# ML estimates

We ran ML-HSE06 + spin-orbit coupling on a Mg0.375Cd0.625Te/Mg0.875Cd0.125Te heterostructure, pseudomorphic on CdTe(110) (remark: this method failed a lab check) and found that its CBO (Cd0.125Mg0.875Te − Cd0.625Mg0.375Te) is 0.47 eV. We ran ML-HSE06 + spin-orbit coupling on a Ga0.6875In0.3125P/In0.1875Ga0.8125As0.8125P0.1875 heterostructure, pseudomorphic on GaAs(110) (remark: this method failed a lab check) and found that its CBO (In0.1875Ga0.8125As0.8125P0.1875 − In0.3125Ga0.6875P) is -0.27 eV.